Machine-learning estimates, not calculations

crystal, symmetry, system, method, result
m-HfO₂, -, Cu_Hf-Te_O pair, estimated DFT-HSE06, binding energy (positive if they attract) (Cu_Hf(-1) + Te_O(0) → Cu_Hf–Te_O(-1)) 3.26 eV
wurtzite GaN, P63mc, interstitial Be next to interstitial Li, ML-DFT-HSE06, binding energy (positive if they attract) (Fermi level at the conduction band's bottom) -0.13 eV
c-In₂O₃, -, Na_In-S_O pair, ML-estimated DFT-HSE06, binding energy (positive if they attract) (Na_In(0) + S_O(+2) → Na_In–S_O(+2)) 4.12 eV
β-Si₃N₄, -, Be_Si-Oᵢ pair, ML-predicted DFT-HSE06, binding energy (positive if they attract) (Be_Si(0) + O_i(+1) → Be_Si–O_i(+1)) 1.83 eV
diamond (C), -, Ge_C-Coᵢ pair, estimated DFT-HSE06, binding energy (positive if they attract) (Fermi level at mid-gap) -0.19 eV
InGaZnO4, P2/m, "Sc on Zn's site next to Zn on Ga's site, an ordered alloy", estimated DFT-HSE06, binding energy (positive if they attract) (Sc_Zn(+1) + Zn_Ga(0) → Sc_Zn–Zn_Ga(+1)) 0.09 eV
zinc-blende InP, F-43m, Sr on In's site next to Zn on In's site, ML-predicted DFT-HSE06, binding energy (positive if they attract) (Sr_In(-1) + Zn_In(-1) → Sr_In–Zn_In(-2)) -0.19 eV
monoclinic ordered Hf₀.₅Zr₀.₅O₂, "Pc, #7", "Be_Zr-La_Zr pair, alloy in an ordered configuration", ML-predicted DFT-HSE06, binding energy (positive if they attract) (Fermi level at the host's own trapped hole's level) 1.17 eV
B1 MgO, -, S_O-Ti_Mg pair, ML-predicted DFT-HSE06, binding energy (positive if they attract) (Fermi level at the conduction band's bottom) 0.45 eV
alpha-quartz SiO2, P3221, Y on Si's site next to a vacancy of Si, surrogate DFT-HSE06, binding energy (positive if they attract) (Fermi level at the conduction band's bottom) -0.88 eV
diamond cubic Si, "Fd-3m, #227", In_Si-O_Si pair, estimated DFT-HSE06, binding energy (positive if they attract) (In_Si(-1) + O_Si(+2) → In_Si–O_Si(+1)) 2.22 eV
sinoite (Si₂N₂O), -, As_Si-Mg_Si pair, ML-estimated DFT-HSE06, binding energy (positive if they attract) (Fermi level at the conduction band's bottom) -1.64 eV
monoclinic ZrO₂, -, Mg_Zr-Se_O pair, ML-estimated DFT-HSE06, binding energy (positive if they attract) (between neutral defects) 2.67 eV
β-Ga₂O₃, -, N_O-Sc_Ga pair, surrogate DFT-HSE06, binding energy (positive if they attract) (N_O(-1) + Sc_Ga(0) → N_O–Sc_Ga(-1)) -0.29 eV
hexagonal La₂O₃, -, Zn_La-Beᵢ pair, surrogate DFT-HSE06, binding energy (positive if they attract) (between neutral defects) 3.48 eV
corundum (Al₂O₃), -, Ge_Al-Sn_Al pair, surrogate DFT-HSE06, binding energy (positive if they attract) (Ge_Al(-3) + Sn_Al(-1) → Ge_Al–Sn_Al(-4)) -0.19 eV
rutile SnO2, P42/mnm, As on Sn's site next to Mg on Sn's site, surrogate DFT-HSE06, binding energy (positive if they attract) (As_Sn(+1) + Mg_Sn(+1) → As_Sn–Mg_Sn(+2)) 0.33 eV
wurtzite ZnO, -, Znᵢ-Znᵢ pair, surrogate DFT-HSE06, binding energy (positive if they attract) (Zn_i(+2) + Zn_i(+2) + 2 e⁻ → Zn_i–Zn_i(+2)) -0.53 eV
diamond-cubic Ge, Fd-3m, S on Ge's site next to Zn on Ge's site, ML-predicted DFT-HSE06, binding energy (positive if they attract) (S_Ge(+2) + Zn_Ge(-2) → S_Ge–Zn_Ge(0)) 1.73 eV
4H-SiC, P63mc, Cl on C's site next to In on Si's site, ML-predicted DFT-HSE06, binding energy (positive if they attract) (Cl_C(+3) + In_Si(-1) → Cl_C–In_Si(+2)) 1.97 eV
zinc-blende GaP, F-43m, N on P's site next to Y on Ga's site, ML-estimated DFT-HSE06, binding energy (positive if they attract) (between neutral defects) 0.61 eV
zinc-blende GaAs, "F-43m, #216", Fe_Ga-N_As pair, ML-predicted DFT-HSE06, binding energy (positive if they attract) (Fermi level at the conduction band's bottom) 0.36 eV
zircon-type HfSiO₄, -, Al_Hf-Sn_Si pair, surrogate DFT-HSE06, binding energy (positive if they attract) (Al_Hf(+1) + Sn_Si(0) → Al_Hf–Sn_Si(+1)) 0.73 eV
ZrSiO4, I41/amd, Sc on Si's site next to interstitial N, ML-DFT-HSE06, binding energy (positive if they attract) (Sc_Si(-1) + N_i(0) → Sc_Si–N_i(-1)) 0.4 eV